formula	symmetry	theory	remark	result
cesium iron bismuth fluoride Cs2FeBiF8	Ccce, no. 68	ML-HSE06, on the structure from r2SCAN+U	-	electronic dielectric constant 2.43
amorphous Ta2O5–TiO2–Al2O3 (31.3 mol% Ta2O5, 47.3 mol% TiO2, 21.4 mol% Al2O3)	-	ML-r2SCAN+rVV10	a learned potential made the glass	density 5.66 g/cm3